Estimates for ideal, clean interfaces

Crystal & Theory & Remark & Work of separation [J/m²] \\
\hline
film of Cu (111) on CaWO$_{4}$ (001) (scheelite structure) & ML-predicted r²SCAN+rVV10 & this method failed a lab check: a work of adhesion's change between two substrates & 0.53 \\
cubic Nb (110)/cubic Cs$_{2}$ZrCl$_{6}$ (100) stack & ML-predicted r²SCAN+rVV10 & this method failed a lab check: work of separation & 0.32 \\
cubic LaH$_{2}$ (111)/tetragonal BaTe$_{3}$ (100) stack & ML-predicted r²SCAN+rVV10 & this method failed a lab check: work of separation & 2.02 \\
tetragonal AgIn$_{5}$Se$_{8}$ (001)/tetragonal BaHfN$_{2}$ (001) stack & ML-predicted r²SCAN+rVV10 & - & 0.82 \\
trigonal SiTe$_{2}$ (0001)/orthorhombic Ca$_{2}$Si (001) stack & ML-predicted r²SCAN+rVV10 & this method failed a lab check: work of separation & 1.2 \\
I4/mcm Cr5B3(001) on Fd-3m HfMo2(100) & ML-predicted r²SCAN+rVV10 & - & 5.63 \\
tetragonal In (110)/tetragonal CaMoO$_{4}$ (101) stack & ML-predicted r²SCAN+rVV10 & this method failed a lab check: work of separation & 0.5 \\
R-3m Ti8C5(0001) on Fm-3m Tl2PtCl6(111) & ML-predicted r²SCAN+rVV10 & this method failed a lab check: work of separation & 2.95 \\
rhombohedral B$_{6}$P (10-11)/triclinic Mg$_{2}$V$_{2}$O$_{7}$ (001) stack & ML-predicted r²SCAN+rVV10 & - & 2.11 \\
film of AgMg (110) on ZrO$_{2}$ (001) (baddeleyite structure) & ML-predicted r²SCAN+rVV10 & this method failed a lab check: a work of adhesion's change between two substrates & 1.16 \\
hexagonal Pd$_{2}$Si (10-10)/monoclinic Pt$_{6}$Si$_{5}$ (001) stack & ML-predicted r²SCAN+rVV10 & - & 3.88 \\
Pm-3m TbHg(100) on F-43m BeSe(100) & ML-predicted r²SCAN+rVV10 & this method failed a lab check: work of separation & 2.33 \\
cubic HfRu (110)/monoclinic Pd$_{7}$Se$_{2}$ (001) stack & ML-predicted r²SCAN+rVV10 & - & 3.77 \\
cubic YAg (110)/orthorhombic ZrSi$_{2}$ (010) stack & ML-predicted r²SCAN+rVV10 & - & 3.21 \\
cubic AlAs (100)/tetragonal MgSiAs$_{2}$ (001) stack & ML-predicted r²SCAN+rVV10 & - & 2.05 \\
cubic CsPbF$_{3}$ (110)/cubic CdS (110) stack & ML-predicted r²SCAN+rVV10 & - & 0.48 \\
Pnma Pd3B(010) on P63/mmc Re(0001) & ML-predicted r²SCAN+rVV10 & - & 3.98 \\